Machine-learning estimates, not calculations

As on Si's site next to B on Si's site in α-quartz SiO2 was studied in ML-HSE06 (remark: shallow levels aren't counted), where its ε(+1/0) above the valence band maximum equals 0.73 eV. Within estimated HSE06, Na in place of one Ga atom next to Se replacing an O atom in β-Ga2O3 is found to have a binding energy (positive if they attract) (Na_Ga(-2) + Se_O(+2) → Na_Ga–Se_O(0)) of 2.2 eV. The Si_Zr-Co_i complex in monoclinic ZrO2 was studied in ML-HSE06 (remark: shallow levels aren't counted), where its ε(-1/-2) referenced to the valence band edge equals 4.96 eV. Within ML-estimated HSE06, Sb on Ga's site next to W on Ga's site in wurtzite GaN is found to have a binding energy with pair and constituents neutral of 0.56 eV. The 1NN complex of interstitial Co with a single Se vacancy in zinc-blende ZnSe was studied in ML-predicted HSE06 (remark: shallow levels aren't counted), where its distance of the +1/-1 level below the conduction band equals 0.45 eV. Cu replacing a Hf atom paired with substitutional Lu on the Hf sublattice in monoclinic HfO2 was studied in ML-HSE06 (remark: shallow levels aren't counted), where its -2/-3 charge-state transition energy above the VBM equals 2.29 eV. Within ML-HSE06, an extra K atom between lattice sites as a nearest neighbour of an interstitial H atom in diamond (C) (remark: shallow levels aren't counted) is found to have a transition level above valence band (+1/0) of 2.34 eV. Within ML-estimated HSE06, a nearest-neighbor pair of a missing Y atom and W on the Y site in cubic Y2O3 is found to have a binding energy of the 0 complex of 3.05 eV.